Surrogate-model predictions (not first-principles results).

[ML-r²SCAN with HSE06 band edges] Ba2Ti4O9F2 (C2/m), La replacing Ba (La_Ba), defect formation energy minimized over growth conditions (remark: further charges may be stable): formation energy with the Fermi level at midgap = -1.51 eV
[ML-r²SCAN with HSE06 band edges] YPtSb (F-43m), N on Sb's site, in the growth that favours it most (remark: further charges may be stable): formation energy with the Fermi level at midgap = 4.20 eV
[an ML model of the study of a defect (r²SCAN+rVV10, against HSE06's band edges)] carbon bisulfide (Pa-3), Pd at an interstitial site (Pd_i) (remark: further charges may be stable): E_f(defect) at EF = (EV + EC)/2 for the most favorable chemical potentials = 1.76 eV
[ML-r²SCAN with HSE06 band edges] Sc11O15N (P1), antisite N on the Sc sublattice (N_Sc), defect formation energy minimized over growth conditions (remark: further charges may be stable): formation energy with the Fermi level at midgap = 5.82 eV
[ML-r²SCAN with HSE06 band edges] Bi2Si3O9 (P6_3/m), As replacing Si (As_Si), defect formation energy minimized over growth conditions (remark: further charges may be stable): formation energy with the Fermi level at midgap = 0.94 eV
[ML-r²SCAN+rVV10 with HSE06 band edges] strontium trisulfide (Aea2), Al replacing S (Al_S), defect formation energy minimized over growth conditions (remark: further charges may be stable): formation energy with the Fermi level at midgap = 2.72 eV
[an ML model of the study of a defect (r²SCAN, against HSE06's band edges)] H11C8ClO4 (R-3c), interstitial Be (remark: further charges may be stable): E_f(defect) at EF = (EV + EC)/2 for the most favorable chemical potentials = 3.72 eV
[an ML model of the study of a defect (r²SCAN+rVV10, against HSE06's band edges)] Ag2MgSnTe4 (I-42m), N replacing Te (N_Te) (remark: further charges may be stable): E_f(defect) at EF = (EV + EC)/2 for the most favorable chemical potentials = 3.13 eV